# A fitted model's guesses for materials that may not exist (not simulated directly)

With ML-r2SCAN meta-GGA, we obtain for Sc3WRe5 (No. 166) a shear modulus of 78 GPa.
Calculations on Al(111) on Ca-ended CaSnO3(010) (orthorhombic perovskite structure) with ML-r²SCAN+rVV10 with HSE06 band edges yield an electron injection barrier of -0.06 eV.
With ML-r²SCAN+rVV10, we obtain for Eu2GeI6 (P-31m) a shear modulus of 7.3 GPa.
Calculations on the (30-32) surface of InAlTeO6 (P321) with ML-r2SCAN meta-GGA yield a valence band maximum below the vacuum level of 6.96 eV.
With ML-r2SCAN meta-GGA, we obtain for the (110) facet of CoMnLaO4 (No. 74) a valence band maximum below the vacuum level of 3.51 eV.
Calculations on the (010) facet of Mg2SnGeN4 (No. 31) with ML-r2SCAN meta-GGA yield a valence band maximum below the vacuum level of 4.81 eV.
Calculations on Na3NiCu3S8 (R-3m) with ML-HSE06 hybrid DFT yield a predicted E_gap of 0.00 eV.
Calculations on the (010) facet of Ba6Te3SeS2 (No. 12) (from the bulk band edges) with ML-r²SCAN+rVV10 yield a valence band maximum below the vacuum level of 4.43 eV.
Calculations on amorphous Te48In44Ti8 oxide with ML-r²SCAN with HSE06's shift (remark: a learned potential made the glass; this method failed a lab check) yield a predicted Tauc bandgap Eg of 3.57 eV.
With ML-r2SCAN meta-GGA, we obtain for La2IrPdP2 (P-6m2) a Drude plasma frequency calculated with r2SCAN of 3.48 eV.
Calculations on a LaCo5 contact to H-terminated diamond(110) with ML-r²SCAN with HSE06 band edges (remark: this method failed a lab check) yield an electron injection barrier of 4.02 eV.
With an ML model of a learned potential, we obtain for amorphous Sr52S43Y5 oxynitride with 27% N a density ρ of 4.09 g/cm3.
With ML-r²SCAN with HSE06 band edges, we obtain for interstitial Mg in Mg2As2O7 (P21) (remark: further charges may be stable) an acceptor ionization energy (0/-) of 4.54 eV.
With ML-r2SCAN meta-GGA, we obtain for MnCrFe2AgPd6 (No. 123) a predicted E_gap of 0.00 eV.
Calculations on HgSbS3 (P21/c) with ML-HSE06+D3 yield a formation enthalpy of -0.16 eV atom⁻¹.
With ML-DD-r²SCANH with spin-orbit coupling, we obtain for SrCaGe2O8 (No. 1) a predicted E_gap of 6.56 eV.
Calculations on a Hf5Ge3 contact to gallium arsenide (110) with ML-r²SCAN with HSE06 band edges (remark: this method failed a lab check) yield an electron injection barrier of 0.49 eV.
Calculations on Co6PdPt (No. 225) with ML-DFT (PBEsol) yield a ρ(300 K) of 4.25 μΩ·cm.
Calculations on Rb8LaZr4Sc7S24 (No. 1) with ML-r²SCAN+rVV10 yield a me* of 1.20 m_0.
Calculations on BaSn0.25Ti0.75O3/SrHfO3 on LSAT(001) with an ML model of a dielectric-dependent hybrid with spin–orbit coupling (remark: this method failed a lab check) yield a barrier height for electrons going from BaSn0.25Ti0.75O3 to SrHfO3 of 2.39 eV.
With ML-r²SCAN+U, we obtain for SrHgNiF6 (No. 5) an effective mass (holes) of 15.0 m_0.
With ML-r²SCAN+rVV10, we obtain for the (111) facet of ZnBTeIr2Se4 (No. 227) a valence band maximum below the vacuum level of 5.11 eV.
With ML-HSE06 hybrid DFT, we obtain for the V_O defect in LaCuOS (No. 129) (remark: further charges may be stable) a (+/0) defect level above the top of the valence band of 2.19 eV.
With ML-HSE06 hybrid DFT, we obtain for MnCr3Tc4O20 (No. 4) a predicted E_gap of 0.92 eV.
Calculations on P63/mmc MoTe2(0001) on R-3m Ca2Pt3O8(0001) with ML-r²SCAN+rVV10 (remark: this method failed a lab check) yield a work of separation (WoS) of 0.44 J/m2.
With ML-r2SCAN meta-GGA, we obtain for RbCuMnS2 (No. 119) a predicted E_gap of 1.92 eV.
With ML-r2SCAN meta-GGA, we obtain for Ra2Cr3As2O2 (No. 139) (remark: without LO-TO splitting) an ω_max(Γ) of 416 cm^-1.
Calculations on BiPd2Ru3Se2S (No. 35) with ML-r2SCAN meta-GGA yield an average linear thermal expansion coefficient at 300 K of 9.5 ×10⁻⁶ K⁻¹.
With ML-r2SCAN meta-GGA, we obtain for LiZn2AlS4 (No. 82) a me* of 0.29 m_0.
Calculations on BaFeP (No. 14) with ML-PBEsol with spin–orbit coupling yield a ρ(300 K) of 166 μΩ·cm.
Calculations on Ca12NbW5N19 (No. 2) with ML-r2SCAN meta-GGA yield a static εr of 15.8.
Calculations on the (001) facet of FePt2Zn (No. 139) with ML-DFT (PBEsol) yield a specific surface energy of 2.16 J/m2.